{"formula": "MoGe3 (molybdenum germanide)", "sg": "No. 59", "xc": "ML-r2SCAN meta-GGA", "plasma frequency [eV]": 1.93}
{"formula": "RhInSb (rhodium indium antimonide)", "sg": "No. 216", "xc": "ML-r2SCAN meta-GGA", "plasma frequency [eV]": 5.98}
{"formula": "Sr4La4Te (strontium lanthanum telluride)", "sg": "No. 189", "xc": "ML-r2SCAN meta-GGA", "plasma frequency [eV]": 1.32}
{"formula": "BaAu10Mg intermetallic", "sg": "No. 47", "xc": "ML-r2SCAN meta-GGA", "plasma frequency [eV]": 5.07}
{"formula": "FeTc2 intermetallic", "sg": "No. 194", "xc": "ML-r2SCAN meta-GGA", "unscreened plasma frequency ωp from the r²SCAN functional [eV]": 3.75}
{"formula": "La8NPd3Se3", "sg": "No. 166", "xc": "ML-r2SCAN+rVV10", "plasma frequency [eV]": 2.03}
{"formula": "Zr2NbH6 (zirconium niobium hydride)", "sg": "No. 71", "xc": "ML-r2SCAN, from the Fermi surface", "average plasma frequency [eV]": 4.04}
{"formula": "Sc3Zr4In intermetallic", "sg": "No. 4", "xc": "ML-r2SCAN meta-GGA", "plasma frequency [eV]": 1.93}
{"formula": "Mg4Ni9Ga24 intermetallic", "sg": "No. 123", "xc": "ML-r2SCAN meta-GGA", "plasma frequency [eV]": 4.32}
{"formula": "LiY2Al3In2 intermetallic", "sg": "No. 4", "xc": "ML-r2SCAN meta-GGA", "plasma frequency [eV]": 3.17}
{"formula": "MgCu5Au2 intermetallic", "sg": "No. 65", "xc": "ML-r2SCAN meta-GGA", "plasma frequency [eV]": 7.21}
{"formula": "Sr4Ag3Al intermetallic", "sg": "No. 25", "xc": "ML-r2SCAN meta-GGA", "plasma frequency [eV]": 3.21}
{"formula": "Nb2MnFe5B2 (niobium manganese iron boride)", "sg": "No. 127", "xc": "ML-r2SCAN meta-GGA", "plasma frequency [eV]": 2.47}
{"formula": "Sr2Au3Pd5", "sg": "Ibam", "xc": "ML-r2SCAN meta-GGA", "plasma frequency [eV]": 3.14}
{"formula": "NiTe2Se2", "sg": "Cmmm", "xc": "ML-r2SCAN+rVV10", "plasma frequency [eV]": 4.62}
{"formula": "NiSr2PN", "sg": "No. 123", "xc": "ML-r2SCAN meta-GGA", "plasma frequency [eV]": 4.02}